Estimated by a model fitted to DFT

At the ML-predicted r2SCAN+rVV10 level, hexagonal ZnO (11-20) deposited on orthorhombic ScAlO3 (001) shows a work of separation of 1.37 J/m2. According to ML-predicted r2SCAN+rVV10, an Ir (001) coating on BiOCl (001) (remark: this method failed a lab check: a work of adhesion's change between two substrates) has a work of separation of 0.63 J/m2.